Values estimated by a neural network

non-crystalline Te0.58As0.34S0.08 by ML-r²SCAN+D3 (remark: a learned potential made the glass) => estimated gap without tail states 1.0 eV
non-crystalline Si0.68La0.32O1.84 by ML-r²SCAN (remark: a learned potential made the glass) => estimated gap with tail states 4.5 eV
non-crystalline Si0.54Mg0.28Y0.18O1.63 by ML-r²SCAN (remark: a learned potential made the glass) => estimated gap with tail states 4.5 eV
non-crystalline Mg0.63Al0.28Si0.09O1.23 by ML-r²SCAN (remark: a learned potential made the glass) => estimated gap with tail states 3.7 eV